formula & space group & system & method & remark & result \\
\hline
Zn2GeS4 & I-4 & - & ML-r²SCAN & - & electronic contribution to the dielectric constant from r2SCAN 5.70 \\
Ge(110)–LaPb$_{3}$ interface & - & - & ML-r2SCAN with HSE06 band edges & this method failed a lab check & n-type barrier height 0.59 eV \\
Ru$_{5}$ReSi$_{2}$ & Immm, no. 71 & (010) surface plane & ML-GGA-PBEsol & - & surface energy 2.51 J m⁻² \\
Fm-3m PbS(100) on R-3 La4Ti3O12(10-14) & - & - & ML-r2SCAN+rVV10 with HSE06 band edges & - & VBO (PbS relative to La$_{4}$Ti$_{3}$O$_{12}$) 2.47 eV \\